{"compound": "Ag3PS4", "space_group": "Pmn2_1", "system": "Gd_Ag", "method": "ML-DD-RSH-CAM", "remark": "further charges may be stable; 4f levels left out", "ε(+1/0) − Ev [eV]": 1.86}
{"compound": "Cd2TeS", "space_group": "I-42d", "method": "ML-r2SCAN+rVV10", "αV/3 at room temperature [ppm/K]": 4.2}
{"compound": "Nd2B8O15", "space_group": "P2/c", "method": "ML-DFT (r2SCAN)", "electronic dielectric constant": 3.21}
{"compound": "Zr2P4O11F6", "space_group": "C2/m", "method": "ML-HSE06 with spin-orbit coupling where it matters, over all directions", "CBM effective mass [m_e]": 4.0}
{"compound": "oxygen in molybdenum at 850 K", "method": "ML-DFT (r2SCAN)", "ΔG_seg at grain boundaries [eV]": -2.63}
{"compound": "HfFeRuSn", "space_group": "F-43m", "system": "for T = 300 K", "method": "ML-DFT (r2SCAN)", "isotopically pure κph [W m-1 K-1]": 19.4}
{"compound": "Fe3NiSnO7", "space_group": "P-1", "method": "ML-r2SCAN+U", "heat of formation [eV atom⁻¹]": -1.63}
{"compound": "NiPd5P", "space_group": "P4/mmm", "method": "ML-DFT (r2SCAN)", "predicted bandgap [eV]": 0.00}
{"compound": "Sr3EuAl6In2Bi10", "space_group": "P-6m2", "method": "ML-DFT (r2SCAN)", "heat of formation [eV atom⁻¹]": -0.40}
{"compound": "Ni3Sb on amorphous HfO2 with 2 O/nm² between them", "method": "ML-DFT (r2SCAN)", "remark": "a learned potential made the glass", "work of separation W_sep without relaxation [J/m2]": 1.54}
{"compound": "Sr3BiGaO6", "space_group": "P-4", "method": "ML-r2SCAN and HSE06", "static k value": 18.2}
{"compound": "Si4B4O7N4H2", "space_group": "Pm", "method": "ML-DFT (r2SCAN)", "r2SCAN high-frequency relative permittivity": 2.58}
{"compound": "BiPd2YO6", "space_group": "R3", "system": "neutral V_O, O-rich chemical potentials", "method": "ML-DFT (r2SCAN)", "ΔEf [eV]": 1.82}
{"compound": "Zn0.5625Cd0.4375S0.625Te0.375/InAs0.125P0.875 on Zn0.4375Mg0.5625Se(001)", "method": "ML-HSE06+SOC", "remark": "this method failed a lab check", "conduction-band edge of InAs0.125P0.875 above that of Zn0.5625Cd0.4375S0.625Te0.375 [eV]": -0.21}
{"compound": "monolayer ZrSe2 on Cd(10-10)", "method": "ML-r2SCAN+rVV10", "ideal work of separation (unrelaxed) [J/m2]": 0.50}
{"compound": "SrIn2Br2Cl2", "space_group": "Pm", "method": "ML-r2SCAN+rVV10", "CBM effective mass [m_e]": 0.64}